Q: What does ML-r²SCAN+rVV10 with HSE06 band edges give for monolayer GaS supported on Rh (110) (remark: this method failed a lab check)?
A: The n-type Schottky barrier is 0.97 eV.

Q: What does an ML model of a learned potential give for amorphous Sb50La30Al20 oxynitride with 21% N?
A: The mass per unit volume is 5.18 g cm⁻³.

Q: What does ML-r²SCAN with HSE06's shift give for amorphous Sb63Nb28Hf9 oxide (remark: a learned potential made the glass; this method failed a lab check)?
A: The predicted optical band gap Eg from the Tauc plot is 3.73 eV.

Task: estimate the ML-r²SCAN+rVV10 result for AgCs₃S₂ [R3̄c, #167].
Answer: predicted VBM–CBM gap 2.46 eV

Task: estimate the ML-r²SCAN with HSE06 band edges result for Si (111) with a Zr₃Ir overlayer (remark: this method failed a lab check).
Answer: n-type Schottky barrier 0.28 eV

Task: estimate the ML-HSE result for H vacancy in C10H8Cl4O6Ca [C2/c] (remark: further charges may be stable).
Answer: (+/0) charge transition level above the VBM 2.37 eV

Task: estimate the ML-r²SCAN+rVV10 with HSE06 band edges result for an indium antisite on the barium site (In_Ba) in In₂BaTe₄ [Fddd, #70] (remark: further charges may be stable).
Answer: (0/−) charge transition level above the VBM 0.77 eV

Task: estimate the ML-HSE result for ZnAu2(SO4)4 [P-1].
Answer: optical dielectric constant 3.01

Task: estimate the ML-r²SCAN with HSE06's shift result for amorphous Hf-W-Ba-Ge-O (cation ratio Hf:W:Ba:Ge = 67:15:12:6) (remark: a learned potential made the glass; this method failed a lab check).
Answer: predicted optical band gap Eg from the Tauc plot 4.39 eV

Q: What does an ML model of a dielectric-dependent hybrid+SOC give for the junction between Pb₀.₅Sr₀.₅SnO₃ and BiScO₃ grown on SrZr₀.₇₅Ge₀.₂₅O₃(001) (remark: this method failed a lab check)?
A: The conduction band step from Sr₀.₅Pb₀.₅SnO₃ to BiScO₃ is 0.53 eV.

Q: What does ML-r²SCAN+U, with HSE06's ε∞ give for Si₆O₁₁ [P1, #1]?
A: The ε(0) is 4.56.

Q: What does ML-r²SCAN+rVV10 give for monolayer ZrNCl supported on Ir (100)?
A: The unrelaxed W_sep is 0.42 J/m².